Si0.03125Ge0.96875/Si0.875Ge0.125 heterojunction on Si0.25Ge0.75(001) by ML-HSE06 + spin-orbit coupling (remark: this method failed a lab check) -> valence band offset ΔE_v (positive if lower in Si0.875Ge0.125) 0.6 eV
In0.25Ga0.75As0.3125P0.6875/indium phosphide heterojunction on GaAs(110) by ML-HSE06 + spin-orbit coupling (remark: this method failed a lab check) -> valence band offset ΔE_v (positive if lower in InP) -0.1 eV
HgTe/MgTe on ZnTe(001) by ML-HSE06 + spin-orbit coupling (remark: this method failed a lab check) -> valence band offset ΔE_v (positive if lower in MgTe) 1.2 eV
In0.75Al0.25P/In0.625Ga0.375P on GaAs(001) by ML-HSE06 + spin-orbit coupling (remark: this method failed a lab check) -> valence band offset ΔE_v (positive if lower in In0.625Ga0.375P) -0.1 eV
In0.125Ga0.875As0.8125P0.1875/ZnS0.5625Se0.4375 heterojunction on GaAs(001) by ML-HSE06 + spin-orbit coupling (remark: this method failed a lab check) -> valence band offset ΔE_v (positive if lower in ZnS0.5625Se0.4375) 1.1 eV
Si0.375Ge0.625/Si0.8125Ge0.1875 heterojunction on Si0.75Ge0.25(001) by ML-HSE06 + spin-orbit coupling (remark: this method failed a lab check) -> valence band offset ΔE_v (positive if lower in Si0.8125Ge0.1875) 0.4 eV
In0.9375Ga0.0625As/In0.125Al0.6875Ga0.1875Sb heterojunction on GaSb(001) by ML-HSE06 + spin-orbit coupling (remark: this method failed a lab check) -> valence band offset ΔE_v (positive if lower in In0.125Al0.6875Ga0.1875Sb) -0.4 eV
Si0.15625Ge0.84375/ZnSe0.9375Te0.0625 heterojunction on Ge(001) by ML-HSE06 + spin-orbit coupling (remark: this method failed a lab check) -> valence band offset ΔE_v (positive if lower in ZnSe0.9375Te0.0625) 1.3 eV
In0.125Ga0.875Sb/GaAs0.6875Sb0.3125 on GaP(001) by ML-HSE06 + spin-orbit coupling (remark: this method failed a lab check) -> valence band offset ΔE_v (positive if lower in GaAs0.6875Sb0.3125) 0.7 eV
InAs0.75Sb0.25/CdS0.0625Se0.9375 heterojunction on GaSb(110) by ML-HSE06 + spin-orbit coupling (remark: this method failed a lab check) -> valence band offset ΔE_v (positive if lower in CdS0.0625Se0.9375) 1.2 eV
In0.5Ga0.5As0.875P0.125/Al0.5Ga0.5As0.5625Sb0.4375 heterojunction on GaAs(001) by ML-HSE06 + spin-orbit coupling (remark: this method failed a lab check) -> valence band offset ΔE_v (positive if lower in Al0.5Ga0.5As0.5625Sb0.4375) -0.3 eV
Hg0.6875Cd0.3125Te/Hg0.625Mg0.375Te heterojunction on Hg0.125Cd0.875Te(001) by ML-HSE06 + spin-orbit coupling (remark: this method failed a lab check) -> valence band offset ΔE_v (positive if lower in Hg0.625Mg0.375Te) 0.2 eV